Estimated by a model fitted to DFT

## c-Si, complex formed by the vanadium interstitial and a N substitutional
surrogate HSE06 hybrid DFT results
association energy for neutral pair from neutral constituents (isolated defects minus complex): 2.32 eV

## monoclinic HfO2 in P21/c, Cu_i-O_i complex
estimated HSE06 results
energy gain upon Cu_i(+2) + O_i(-2) → Cu_i–O_i(0): 1.48 eV

## α-Al2O3, first-neighbour pair formed by a single P atom replacing Al and the H_i defect
ML-estimated HSE06 results
binding energy of the pair in charge state +3: -0.55 eV

## 3C-SiC, As_C-P_Si complex
ML-HSE06 results
binding energy (Fermi level at the conduction band's bottom): -0.16 eV